Neural-network predictions for known or invented materials:

* (01-11)-oriented CuLi2S3 surface in P-3m1, trigonal: ML-r2SCAN surface energy 0.32 J/m2
* Ir(111) on Sc2Si2O7(110) (thortveitite structure): ML-r²SCAN+rVV10 with HSE06 band edges electron barrier 2.47 eV